Throughout this document, values are a machine-learned model's estimates of what the named functional would produce, not calculations or measurements. Some random noise has been added.

In the case of a film of CuZn (110) on MoB2 (01-12) (rhombohedral MoB2 structure) with 12.1 B atoms per square nanometre at the interface (remark: this method has passed no lab check, and failed one on pairs that react), the work of adhesion (energy per area to part the interface into relaxed surfaces, leaving the impurity where the energy is lower) from estimated r2SCAN+rVV10 is 2.9 J m⁻².
With the estimated r²SCAN functional, the relaxed work of separation for Ir (001) deposited over B at a coverage of 0.58 ML on YVO4 (100) (zircon structure) (remark: not checked against measurements) works out to about 0.8 J m⁻².
With estimated r2SCAN+rVV10, the work of adhesion (energy per area to part the interface into relaxed surfaces, leaving the impurity where the energy is lower) for the Pd (111)/In2O3 (11-20) (corundum structure) junction incorporating C at a coverage of 1/4 ML (remark: this method failed a lab check: a work of adhesion's change between two substrates) is 1.7 J m⁻².
The entry for Ta (110) on ZrN (001) (rock salt structure) with 5.7 H atoms per square nanometre between them (remark: not checked against measurements) records the estimated r²SCAN relaxed separation work as 2.1 J m⁻².
For Fe (110) on TiN (001) (rock salt structure) with O at 0.20 monolayer coverage trapped beneath the film (remark: not checked against measurements), we find the estimated r²SCAN interfacial work of separation (both surfaces relaxed, impurity retained by the one that binds it more strongly) to be 1.3 J m⁻².
The estimated r²SCAN interfacial work of separation for Au (111) on LaGaO3 (010) (orthorhombic perovskite structure) with 13.3 atoms of S per square nanometre between them (remark: not checked against measurements) is 0.1 J m⁻².
If you need the work of adhesion (energy per area to part the interface into relaxed surfaces, leaving the impurity where the energy is lower) for the In (101)-on-La2SiO5 (-101) (X1 oxyorthosilicate structure) interface carrying 5.5e14 N atoms per square centimetre (remark: not checked against measurements), estimated r²SCAN gives 0.4 J m⁻².
Based on estimated r2SCAN+rVV10, the interfacial work of separation for the interface between Ru (0001) and Ni2B (101) (CuAl2 structure) containing C at a coverage of 0.55 ML (remark: this method has passed no lab check, and failed one on pairs that react) is estimated at 4.3 J m⁻².
When the NiAl (110)/Ti2N (110) (anti-rutile structure) boundary decorated with H at 9.5 atoms per nm² (remark: this method has passed no lab check, and failed one on pairs that react) is treated with estimated r2SCAN+rVV10, the film-substrate work of separation (including relaxation, with the impurity remaining on the surface where it is more stable) is about 1.6 J m⁻².
Estimated r²SCAN impurity-modified work of separation for an interface holding C impurities at 4.5e14 cm⁻² between Sr (001) and Ti-terminated TiB2 (0001) (aluminium diboride structure) (remark: not checked against measurements): 2.0 J m⁻².
In the estimated r²SCAN description of Au (001)/CoSi (110) (FeSi structure) with 9.8 atoms of Al per square nanometre between film and substrate (remark: not checked against measurements), the work of separation (relaxed, with the impurity staying on whichever surface gives the lower energy) is 1.9 J m⁻².
We consider the In (101)/ZrO2 (001) (baddeleyite structure) boundary decorated with 1.4e15 Cl atoms per square centimetre (remark: not checked against measurements), for which the estimated r²SCAN relaxed separation work is 0.2 J m⁻².
When Ag (111) on YF3 (111) (β-YF3 structure) with Cl at a dose of 1.3e15 cm^-2 between them (remark: this method failed a lab check: a work of adhesion's change between two substrates) is treated with estimated r2SCAN+rVV10, the separation energy per unit area (after relaxation, impurity kept on the side that minimizes the energy) is 0.4 J m⁻².
Going by estimated r2SCAN+rVV10, the work of separation after relaxation for Au (001) deposited over 0.38 ML of Cl on NaCl (110) (rock salt structure) (remark: this method failed a lab check: a work of adhesion's change between two substrates) should be about 0.4 J m⁻².
Next is MoN (10-11) (δ-MoN structure) covered first with 3.5e14 Ti atoms per square centimetre and then with W (110) (remark: not checked against measurements), where estimated r²SCAN puts the work of separation (relaxed separated slabs minus the joined interface, per unit area, with the impurity on its preferred side) at 3.86 J m⁻².
